Within an ML model of a calculation of effective masses (r²SCAN on HSE06's structure, without spin-orbit coupling), Br4RbTl [#52] is found to have a mean hole effective mass mh* of 4.4 m_0. Sr5Nb2O10 [P1] was studied in ML-GW (G₀W₀@r²SCAN), where its estimated energy band gap equals 5.12 eV. amorphous Ba23.8B22O48.7N5.4 was studied in ML-r²SCAN with HSE06's shift (remark: a learned potential made the glass; this method failed a lab check), where its estimated Tauc optical gap equals 4.72 eV. amorphous Sn11.9In8.6Si7.6W5O66.9 was studied in ML-r²SCAN with HSE06's shift (remark: a learned potential made the glass; this method failed a lab check), where its estimated Tauc optical gap equals 3.64 eV. Within ML-HSE06 + spin-orbit coupling, the junction between Cd0.0625Mg0.9375Se and Zn0.0625Cd0.5625Mg0.375Se grown on InP(110) (remark: this method failed a lab check) is found to have a conduction band offset Ec(Zn0.0625Cd0.5625Mg0.375Se) − Ec(Cd0.0625Mg0.9375Se) of -0.68 eV. Within ML-r²SCAN, the (01-15) surface of Zr2FeGa3 [R-3m] is found to have a work function φ of 4.04 eV. Within ML-r²SCAN+rVV10, Au2K4SbSn [#38] is found to have an electron effective mass m* of 0.47 m_0. Within ML-r²SCAN, amorphous Zr30.8Pb3.8O65.4 (remark: a learned potential made the glass) is found to have a low-frequency dielectric constant of 24.3. ordered CaTe0.2S0.8 [#139] was studied in ML-DD-RSH-CAM with spin-orbit coupling, where its estimated energy band gap equals 3.01 eV. Within ML-r²SCAN, Al2Ge3Os3 [#118] is found to have an estimated energy band gap of 0.81 eV. Within ML-r²SCAN+rVV10, BeCd7Cl25Cs8Rb [#12] is found to have a heat of formation of -1.88 eV/atom. Within ML-r²SCAN, AgBa10Ga4Rh8 [#74] is found to have a bulk modulus B0 of 39.8 GPa. Cr(110) on top of MgCO3(10−14) was studied in ML-r²SCAN+rVV10 with HSE06 band edges, where its n-SBH equals 2.33 eV. Within an ML model of a dielectric-dependent hybrid + spin-orbit coupling, the junction between β-Ga2O3 and β-Al0.25In0.5Ga1.25O3 grown on β-Ga2O3(001) (remark: this method failed a lab check) is found to have a valence band offset Ev(β-Ga2O3) − Ev(β-Al0.25In0.5Ga1.25O3) of -0.19 eV. Within ML-r²SCAN+U, the (110) surface of Bi2NiMnO6 [C2/c] (from the bulk band edges) is found to have an ionisation energy of 5.21 eV. the junction between β-Al0.75In0.5Ga0.75O3 and β-Al0.25Ga1.75O3 grown on β-In0.25Ga1.75O3(010) was studied in an ML model of a dielectric-dependent hybrid + spin-orbit coupling (remark: this method failed a lab check), where its conduction band offset Ec(β-Al0.25Ga1.75O3) − Ec(β-Al0.75In0.5Ga0.75O3) equals 0.18 eV. a monoclinic MoO2(10-1)/Ba2ZnSb2(110) stack was studied in ML-r²SCAN+rVV10 with HSE06 band edges (remark: this method failed a lab check), where its n-SBH equals 0.68 eV. Within ML-r²SCAN+rVV10, a Sm-type dysprosium(10-11) slab is found to have a surface energy per unit area of 1.20 J/m2. Within ML-r²SCAN, Gd2O10Te2W [#15] is found to have a mh of 3.3 m_0. a CHf3Zn3(3 1 0) slab [#227] was studied in ML-RPBE, where its adsorption energy of CO calculated with the RPBE functional equals -2.72 eV. Within ML-DD-RSH-CAM with spin-orbit coupling, Al2O13Sn5 [#2] is found to have an estimated energy band gap of 5.16 eV. BaNd2S4 [#62] was studied in ML-GW (G₀W₀@r²SCAN) (remark: 4f levels left out), where its estimated energy band gap equals 3.12 eV. amorphous Nb29.4Pb4O44.6N22 was studied in ML-r²SCAN (remark: a learned potential made the glass), where its low-frequency dielectric constant equals 30.6. A Nb substitutional on W (NbW) in Li2W2O7 (lithium ditungstate) [#2] was studied in ML-DD-RSH-CAM (remark: further charges may be stable), where its trap level Et − Ev (0/−) equals 2.88 eV.